Surrogate-model predictions for possibly hypothetical materials

K2PdSi5Se12 in P4/n, (100) surface by ML-r²SCAN → valence band maximum below the vacuum level 5.06 eV
Ge2Br3Cl in C2/m by ML-HSE06+D3 → estimated bandgap energy 3.04 eV